Estimated by a model fitted to DFT

With ML-r2SCAN+rVV10, we obtain for P63/mmc Ti2InN(0001) on Fd-3m YNi2(111) a work of separation of 3.5 J/m².
With ML-r2SCAN+rVV10, we obtain for Ta5B6(010) covered by PdGe(101) a work of separation of 3.4 J/m².
Calculations on CaHCl(001) covered by AgCl(100) with ML-r2SCAN+rVV10 yield a work of separation of 0.6 J/m².
Calculations on AuSn(10-11) covered by MoSi2(001) with ML-r2SCAN+rVV10 yield a work of separation of 2.1 J/m².